Values estimated by a neural network:

| Compound | Symmetry | Method | Linear birefringence |
|---|---|---|---|
| Ca2 Ge1 O6 Ti1 | Fm3̄m, no. 225 | ML-PBE0, of the electrons alone, at long wavelengths | 0.00 |
| Dy1 N1 O4 | Aem2, no. 39 | ML-r²SCANh, of the electrons alone, at long wavelengths | 0.09 |
| Al1 Bi1 Cu2 O10 Ta2 | I4/m, no. 87 | ML-r²SCAN, of the electrons alone, at long wavelengths | 0.09 |
| Ni4 O11 Sr2 Ti1 W1 | P1̄, no. 2 | ML-HSE06, of the electrons alone, at long wavelengths | 0.11 |
| O6 Pa1 Pb2 Sc1 | Fm3̄m, no. 225 | ML-HSE | 0.01 |
| RaAg2HfS4 | I222 | ML-r²SCAN | 0.08 |
| In1 Ni4 O8 Ta1 | Cmmm, no. 65 | ML-HSE | 0.05 |
| AgIn3Sb2Te2 | P-4m2 | ML-r²SCAN and r²SCAN+rVV10 | 0.07 |